Formula & Symmetry & System & Functional & Result \\
\hline
Cr$_3$Co$_3$Te$_2$O$_{16}$ & Cm & 300 K & ML-r²SCAN+U & isotopically pure lattice thermal conductivity 16.1 W/(m K) \\
AgTeS$_2$O$_8$ & C2/m & 300 K & ML-DFT-r2SCAN & isotopically pure lattice thermal conductivity 0.94 W/(m K) \\
AlBr3 & R-3c & temperature: 300 & ML-DFT-r2SCAN & mean lattice thermal conductivity with one isotope of each element at 300 K by the Boltzmann equation in r2SCAN 2.91 W/(m K) \\
Mg$_2$HfCN$_4$ & P$\bar{3}$m1 & temperature: 300 & ML-DFT-r2SCAN & mean lattice thermal conductivity with one isotope of each element at 300 K by the Boltzmann equation in r2SCAN 11.0 W/(m K) \\
WCuSr$_2$O$_6$ & P$\bar{1}$ & 300 K & ML-DFT-r2SCAN & isotopically pure lattice thermal conductivity 2.30 W/(m K) \\
PtYSbO$_6$ & P312 & temperature: 300 & ML-DFT-r2SCAN & mean lattice thermal conductivity with one isotope of each element at 300 K by the Boltzmann equation in r2SCAN 15.5 W/(m K) \\
Zn$_3$NiO$_4$ & Cm & 300 K & ML-DFT-r2SCAN & isotopically pure lattice thermal conductivity 25.8 W/(m K) \\
Be$_2$CaAs$_2$ & P$\bar{3}$m1 & 300 K & ML-r²SCAN+rVV10 & isotopically pure lattice thermal conductivity 27.0 W/(m K) \\
InTe$_3$ & P1 & 300 K & ML-r²SCAN+rVV10 & isotopically pure lattice thermal conductivity 0.92 W/(m K) \\
VZr$_2$Sr$_3$BaK$_4$S$_{12}$ & C2/c & 300 K & ML-r²SCAN+rVV10 & isotopically pure lattice thermal conductivity 1.02 W/(m K) \\
SrPdSe$_2$O$_6$ & C2/c & 300 K & ML-DFT-r2SCAN & isotopically pure lattice thermal conductivity 2.37 W/(m K) \\
CrEuO$_4$F & P2$_1$/c & 300 K & ML-DFT-r2SCAN & isotopically pure lattice thermal conductivity 1.98 W/(m K) \\
BiAgBaSe$_3$ & Cmcm & 300 K & ML-r²SCAN+rVV10 & isotopically pure lattice thermal conductivity 0.83 W/(m K) \\
Hg$_2$Ca$_3$Sr$_5$Se$_{10}$ & P1 & 300 K & ML-r²SCAN+rVV10 & isotopically pure lattice thermal conductivity 1.06 W/(m K) \\
CrCaF$_6$ & R$\bar{3}$ & 300 K & ML-r²SCAN+U & isotopically pure lattice thermal conductivity 1.66 W/(m K) \\
TiZrMoO6 & P-31c & at 300 K & ML-r²SCAN+U & isotopically pure lattice thermal conductivity 5.3 W/(m K) \\
SnCaBa & Pnma & temperature: 300 & ML-DFT-r2SCAN & mean lattice thermal conductivity with one isotope of each element at 300 K by the Boltzmann equation in r2SCAN 1.68 W/(m K) \\
CuBeV2O7 & C2 & at 300 K & ML-DFT-r2SCAN & isotopically pure lattice thermal conductivity 2.12 W/(m K) \\
AlCs$_2$FrF$_6$ & P222$_1$ & temperature: 300 & ML-DFT-r2SCAN & mean lattice thermal conductivity with one isotope of each element at 300 K by the Boltzmann equation in r2SCAN 0.60 W/(m K) \\
MgSiS3 & C2221 & temperature: 300 & ML-r²SCAN+rVV10 & mean lattice thermal conductivity with one isotope of each element at 300 K by the Boltzmann equation in r2SCAN 5.7 W/(m K) \\
Sr3Mn2O8 & R-3m & at 300 K & ML-r²SCAN+U & isotopically pure lattice thermal conductivity 1.06 W/(m K) \\
TiSe$_3$O$_8$ & Ia$\bar{3}$ & 300 K & ML-DFT-r2SCAN & isotopically pure lattice thermal conductivity 1.24 W/(m K) \\
TiCa$_3$SrN$_4$ & Cm & 300 K & ML-DFT-r2SCAN & isotopically pure lattice thermal conductivity 4.2 W/(m K) \\
IrWO4 & I41md & at 300 K & ML-DFT-r2SCAN & isotopically pure lattice thermal conductivity 33 W/(m K) \\